Machine-learning estimates, not calculations

a cubic Ir(110)/rhombohedral SnSb₂Te₄(0001) junction was studied in estimated r²SCAN+rVV10 (remark: this method failed a lab check: work of separation), where its ideal work of separation (W_sep) equals 2.4 J/m2. R-3c LaCuO3(01-12) on Pnma Na2S5(110) was studied in estimated r²SCAN+rVV10 (remark: this method failed a lab check: work of separation), where its ideal work of separation (W_sep) equals 1.4 J/m2. Within estimated r²SCAN+rVV10, P4/nmm BiOF(001) on P4/nmm NdOBr(001) is found to have an ideal work of separation (W_sep) of 0.3 J/m2. Ce(001) on Y2Si2O7(111) (thortveitite structure) was studied in estimated r²SCAN+rVV10 (remark: this method failed a lab check: a work of adhesion's change between two substrates), where its separation work equals 1.4 J/m2. Within estimated r²SCAN+rVV10, a hexagonal WC(10-10)/rhombohedral RbHoSe₂(10-11) junction (remark: this method failed a lab check: work of separation) is found to have an ideal work of separation (W_sep) of 0.5 J/m2. a rhombohedral LaAlO₃(10-14)/rhombohedral ZnSnF₆(01-12) junction was studied in estimated r²SCAN+rVV10, where its ideal work of separation (W_sep) equals 1.4 J/m2. Within estimated r²SCAN+rVV10, a trigonal Ni₂In₃(0001)/rhombohedral Al₄C₃(0001) junction (remark: this method failed a lab check: work of separation) is found to have an ideal work of separation (W_sep) of 0.8 J/m2. a cubic YH₂(110)/cubic TaN(100) junction was studied in estimated r²SCAN+rVV10, where its ideal work of separation (W_sep) equals 1.9 J/m2. a bcc Mo(110)/rhombohedral Sb₂Te₃(0001) junction was studied in estimated r²SCAN+rVV10 (remark: this method failed a lab check: work of separation), where its ideal work of separation (W_sep) equals 2 J/m2. Within estimated r²SCAN+rVV10, the rock salt-structured NaCl(110)–Pb(001) interface (remark: this method failed a lab check: a work of adhesion's change between two substrates) is found to have a separation work of 0.3 J/m2. Within estimated r²SCAN+rVV10, a fluorite-type PtIn₂(111)/orthorhombic BaTiO₃(010) junction (remark: this method failed a lab check: work of separation) is found to have an ideal work of separation (W_sep) of 0.8 J/m2. a tetragonal AgYTe₂(001)/monoclinic LuNbO₄(010) junction was studied in estimated r²SCAN+rVV10, where its ideal work of separation (W_sep) equals 0.6 J/m2. Within estimated r²SCAN+rVV10, a C49 ZrSi₂(010)/cubic TiN(100) junction is found to have an ideal work of separation (W_sep) of 1.9 J/m2. the TiO₂(101) (anatase type)–Al(001) interface was studied in estimated r²SCAN+rVV10 (remark: this method failed a lab check: a work of adhesion's change between two substrates), where its separation work equals 1 J/m2. Within estimated r²SCAN+rVV10, a hexagonal Zr₅Ge₃(0001)/fluorite-type PtIn₂(111) junction is found to have an ideal work of separation (W_sep) of 3 J/m2. Within estimated r²SCAN+rVV10, Sr(111) on ZrSi(210) (FeB structure) (remark: this method has passed no lab check, and failed one on pairs that react) is found to have a separation work of 1.6 J/m2.